{"formula": "YRh2Fe5", "sg": "Immm", "xc": "ML-r²SCAN", "unscreened plasma frequency [eV]": 3.99}
{"formula": "Ba4As2BrCl", "sg": "P2/m, monoclinic", "xc": "ML-r²SCAN+rVV10", "hole mass [m₀]": 3.5}